Surrogate-model predictions for known or invented materials (not simulated directly).

formula  symmetry  theory  remark  result
AlBe2CuTe4  P213  ML-r²SCAN  -  mean lattice thermal conductivity with one isotope of each element at 300 K by the Boltzmann equation in r2SCAN 10.9 W/(m K)
KNb0.75Ta0.25O3/Pb0.5Sr0.5HfO3 heterojunction on a (001) BaSn0.5Ge0.5O3 substrate  -  an ML model of a dielectric-dependent hybrid with spin–orbit coupling  this method failed a lab check  electron barrier from the first layer into the second 1.90 eV